Output of a DFT surrogate for real and hypothetical materials (not first-principles results):

| Crystal | Space group | Theory | Result |
|---|---|---|---|
| Al4Mg5Zr | P4/mmm | ML-DFT-r2SCAN | modulus of hydrostatic compression 64 GPa |
| tetragonal CoTi₂MoN₅ | P4/nmm | ML-DFT-r2SCAN | net magnetization 0.003 T |
| La2Ru2Ge3 | C2/m | ML-DFT-r2SCAN | unscreened plasma energy of the conduction electrons 3.04 eV |
| orthorhombic Ca₃MgSi₂ | Ibam | ML-r2SCAN shifted to the HSE06 gap | direct absorption coefficient at 589 nm 44.7 per μm |
| triclinic C₉H₁₃ClN₂O₂ | P1̄ | ML-r2SCAN + spin-orbit coupling | conduction-band spin-splitting constant α 0.0000 eV Å |
| NiCoGa5 | P4/mmm | ML-DFT-r2SCAN | absorptive part of the interband relative permittivity at 1.25 eV 19.2 |
| orthorhombic Mg₃Ni₃Zn | Cmcm | ML-DFT-r2SCAN | density of states at the Fermi level 0.465 per eV per atom |
| hexagonal Ba₃ZrTi₂O₉ | P6₃22 | ML-DFT-HSE06 | mass per unit volume 5.99 g/cm^3 |